# Machine-learning estimates for possibly hypothetical materials (not first-principles results)

With ML-r2SCAN+rVV10 shifted to the HSE06 gap, we obtain for GeH2F2 [No. 4] a direct-transition absorption onset at α = 10 × 10⁴ cm⁻¹ of 6.68 eV.

Calculations on GeTa2O6 [No. 9] with ML-r2SCAN shifted to the HSE06 gap yield a direct-transition absorption onset at α = 10 × 10⁴ cm⁻¹ of 3.84 eV.

With ML-r2SCAN shifted to the HSE06 gap, we obtain for K2AgYbF6 [No. 225] a direct-transition absorption onset at α = 10 × 10⁴ cm⁻¹ of 4.96 eV.

Calculations on K2NaHgH5 [No. 140] with ML-r2SCAN shifted to the HSE06 gap yield a direct-transition absorption onset at α = 10 × 10⁴ cm⁻¹ of 4.51 eV.

Calculations on Y5As2O10I [No. 12] with ML-r2SCAN shifted to the HSE06 gap yield a direct-transition absorption onset at α = 10 × 10⁴ cm⁻¹ of 4.69 eV.

Calculations on Tl2SrSb4O12 [No. 148] with ML-r2SCAN+rVV10 shifted to the HSE06 gap yield a direct-transition absorption onset at α = 10 × 10⁴ cm⁻¹ of 4.48 eV.

Calculations on P8H23AgN2O5 [No. 2] with ML-r2SCAN+rVV10 shifted to the HSE06 gap yield a direct-transition absorption onset at α = 10 × 10⁴ cm⁻¹ of 6.38 eV.

Calculations on Sr3MoO6 [Cmc21] with ML-r2SCAN shifted to the HSE06 gap yield a direct-transition absorption onset at α = 10 × 10⁴ cm⁻¹ of 4.27 eV.